crystal, space group, case, functional, remark, result
As36Te61Se3 glass (at.%), -, -, ML-r²SCAN+D3, a learned potential made the glass, formation energy 0.11 eV/atom
rhombohedral InMo6Se8, R-3, -, ML-r²SCAN, without LO-TO splitting, highest phonon wavenumber at q = 0 (without LO–TO splitting) 308 cm^-1
Fm-3m Ac(100) on P63/mmc AgCoO2(0001), -, -, ML-r²SCAN+rVV10, this method failed a lab check, work of separation W_sep 3.92 J/m2
monoclinic Ba3Ti4Ta4O21, C2/c, -, ML-r²SCAN, -, effective mass (holes) 4.2 mₑ
Hf2NiTe6, P-4m2, -, ML-r²SCAN+rVV10, -, intraband plasma frequency 3.21 eV
Ge51Sb16Se33 glass (at.%), -, -, ML-r²SCAN+rVV10, a learned potential made the glass, formation energy -0.01 eV/atom
rhombohedral RbLuSe2(10-14) on a rhombohedral Sr3P2O8(01-12) substrate, -, -, ML-r²SCAN+rVV10 with HSE06 band edges, -, valence band offset E_v(film) − E_v(substrate) 3.19 eV
Mg2Y/CdZnTe2(001) contact, -, -, ML-r²SCAN, -, interfacial energy γ -0.94 J/m2
orthorhombic ZnHf4N6, Pnma, "paired Hf-on-N and N-on-Hf antisites, charge: 0", ML-r²SCAN+rVV10, -, formation energy of a pair of neighbouring anti-site defects 9.91 eV
La2Ni3/AlGaN2(0001) contact, -, -, ML-r²SCAN with HSE06 band edges, this method failed a lab check, E_c − E_F at the interface 0.85 eV
hexagonal ScB2(0001)/trigonal ZrSe2(0001) interface, -, -, ML-r²SCAN+rVV10 with HSE06 band edges, this method failed a lab check, E_c − E_F at the interface 0.08 eV
tetragonal In2Pb2As, P-4m2, -, ML-r²SCAN+rVV10, -, estimated band gap 0.00 eV